These calculated values have been blurred a little, so none is exact

{"formula": "hexagonal GaN", "case": "defect pair of an O substitutional on N and a Si substitutional on Ga", "xc": "approximate DFT-HSE06", "Ec − ε(2+/0) [eV]": 0.13}
{"formula": "monoclinic HfO2", "sg": "P21/c", "case": "Lu on Hf's site next to Mg on Hf's site", "xc": "approximate DFT-HSE06", "remark": "the host may rearrange around Lu_Hf–Mg_Hf(0)", "binding energy for neutral defects (positive = bound) [eV]": 1.19}
{"formula": "diamond-cubic Si", "case": "Naᵢ migration, +1 charge state", "xc": "approximate DFT-r2SCAN", "migration energy (Em) for three-dimensional transport [eV]": 0.91}
{"formula": "beta-Ga2O3", "sg": "C2/m", "case": "Al on Ga's site next to F on O's site", "xc": "approximate DFT-HSE06", "binding energy for (Al_Ga–F_O)• from Al_Ga× + F_O• (positive = bound) [eV]": -0.05}
{"formula": "α-quartz SiO₂", "case": "defect pair of a F substitutional on O and a P substitutional on Si", "xc": "approximate DFT-HSE06", "binding energy for (F_O–P_Si)′′ from F_O′ + P_Si′ (positive = bound) [eV]": 0.12}
{"formula": "ordered ferroelectric Hf₀.₅Zr₀.₅O₂", "case": "Beᵢ migration, +2 charge state", "xc": "approximate DFT-r2SCAN", "Em along [1 0 0] [eV]": 1.24}
{"formula": "4H-SiC", "case": "defect pair of a vanadium substitutional on Si and a Si vacancy", "xc": "approximate DFT-HSE06", "remark": "vanadium_Si–v_Si(+1) can rearrange into a lower defect; vanadium_Si–v_Si can rearrange into a lower defect; v_Si can rearrange into a lower defect", "binding energy for p-type limit, EF = Ev (positive = bound) [eV]": 0.26}
{"formula": "corundum (Al₂O₃)", "case": "Ca substitutional on Al", "xc": "approximate DFT-HSE06", "Ec − ε(+/0) [eV]": 7.49}
{"formula": "Si2N2O", "sg": "Cmc21", "case": "C on N's site next to O on N's site", "xc": "approximate DFT-HSE06", "remark": "C_N–O_N(0) has rearranged away from the named sites", "ε(+/0) − Ev [eV]": 1.55}
{"formula": "zircon-type HfSiO₄", "case": "defect pair of a F substitutional on O and a Si-on-Hf antisite", "xc": "approximate DFT-HSE06", "remark": "F_O–Si_Hf(-5) can rearrange into a lower defect; some electrons of F_O–Si_Hf(-5) may be the host's own; F_O–Si_Hf(-5) may not be converged", "Ec − ε(-/5-) [eV]": 0.4}